Surrogate-model predictions

Calculations on a complex of tin at an aluminum site and a H_i interstitial in alpha-Al2O3 with ML-HSE06 (remark: shallow levels aren't counted) yield an energy of the -1/-2 transition below the conduction band bottom of 1.51 eV.
Calculations on the O interstitial adjacent to P occupying one Hf site in monoclinic HfO2 (P21/c) with ML-predicted HSE06 (remark: shallow levels aren't counted) yield an energy of the +3/+2 transition below the conduction band bottom of 4.98 eV.
With surrogate HSE06, we obtain for a nearest-neighbor pair of sodium at a zirconium site and iodine in place of one oxygen atom in m-ZrO2 (remark: shallow levels aren't counted) a distance of the +3/+2 level below the conduction band of 4.58 eV.
Calculations on Pd on C's site next to a vacancy of Si in 4H-SiC with ML-HSE06 (remark: shallow levels aren't counted) yield a +3/+2 thermodynamic level below the CBM of 3.14 eV.